Estimates, from a fitted model

For each compound: ML-estimated average volume per atom [Å³]; ML-estimated enthalpy of formation [eV/atom]; ML-estimated Debye temperature [kelvin]; ML-estimated thermal conductivity [W/(m K)]
V2TmRb3O8 = 17.34, -2.7, 300, 1.81
SnHgAg2S4 = 24.3, -0.30, 180, 0.72
VPr4O8Br = 16.11, -3.4, 340, 1.61
TiNaRb2Cl6 = 26.9, -2.1, 210, 0.80
Na6Ge2O7 = 13.83, -2.0, 420, 3.26
PbNiYb = 20.8, -0.45, 180, 13.8
NaSbOF4 = 14.40, -2.5, 280, 1.84
SnB11H15C4Br6 = 13.49, -0.32, 230, 2.10